Surrogate-model predictions

## HfO2 (Pca21), Al substituting for Hf next to Si on the O site
ML-predicted HSE06 results
remark: shallow levels aren't counted
transition level above valence band (+1/-1): 3.44 eV

## Hf0.5Zr0.5O2 in hafnia's polar orthorhombic form, with Hf and Zr in alternate (001) planes, Fe_Hf-Li_Zr pair
ML-HSE06 results
remark: shallow levels aren't counted
-4/-5 thermodynamic level (from VBM): 3.81 eV

## rutile GeO2 (P42/mnm), first-neighbour pair formed by As at a site normally held by Ge and one La atom in place of a host Ge atom
estimated HSE06 results
remark: shallow levels aren't counted
E(+2/+1) − E_VBM: 0.13 eV

## bulk 2H-WS2, W monovacancy directly beside the Al-on-W substitution
surrogate HSE06 results
remark: shallow levels aren't counted
position of the -1/-2 level above the VBM: 0.56 eV

## zinc-blende GaAs, vacancy left by a missing As atom as a nearest neighbour of F substituting for As
surrogate HSE06 results
remark: shallow levels aren't counted
+1/0 ionization level above the VBM: 0.88 eV

## β-Ga2O3 (C2/m), N replacing an O atom paired with interstitial C
estimated HSE06 results
remark: shallow levels aren't counted
(0/-1) level measured from the valence band maximum: 3.95 eV

## diamond-cubic Ge (Fd-3m), I_Ge-Be_i complex
ML-estimated HSE06 results
remark: shallow levels aren't counted
+2/+1 charge-state transition energy above the VBM: 0.26 eV

## wurtzite AlN (P63mc), As at a site normally held by N in the first coordination shell of one Mg atom in place of a host Al atom
ML-estimated HSE06 results
remark: shallow levels aren't counted
transition level for +4/+3 relative to the VBM: 0.45 eV

## alpha-quartz SiO2 (P3221), interstitial Li and interstitial H on neighbouring sites
estimated HSE06 results
remark: shallow levels aren't counted
+2/0 charge-state transition energy above the VBM: 3.59 eV

## theta-Al2O3, Mg-on-Al substitution directly beside the La_Al substitutional defect
ML-HSE06 results
remark: shallow levels aren't counted
transition level above valence band (+2/+1): 0.02 eV

## silicon, I in place of one Si atom paired with a F atom at an interstitial site
ML-estimated HSE06 results
remark: shallow levels aren't counted
location of ε(+1/0) above the valence band edge: 1.06 eV

## β-Si3N4, nearest-neighbour pair of Ag at a site normally held by Si and one Ti atom in place of a host Si atom
surrogate HSE06 results
remark: shallow levels aren't counted
transition level above valence band (+1/0): 0.12 eV

## In0.5Ga0.5As, with In and Ga in alternate (001) planes (the real alloy is mostly random), Mg on the In sublattice next to Li at a site normally held by Ga
ML-HSE06 results
remark: shallow levels aren't counted
ε(-1/-2) above the valence band maximum: 0.34 eV

## bulk 2H-WSe2, complex of a Fe atom occupying a W site and Ta at a W site
surrogate HSE06 results
remark: shallow levels aren't counted
thermodynamic charge transition level (0/-1) from the valence band: 0.17 eV

## wurtzite GaN (P63mc), Fe on Ga's site next to Sr on Ga's site
ML-estimated HSE06 results
remark: shallow levels aren't counted
E(0/-1) − E_VBM: 0.92 eV

## bulk hexagonal BN, 1NN complex of one Ga atom in place of a host B atom with the N_B substitutional defect
ML-estimated HSE06 results
remark: shallow levels aren't counted
ε(+1/0) referenced to the valence band edge: 2.01 eV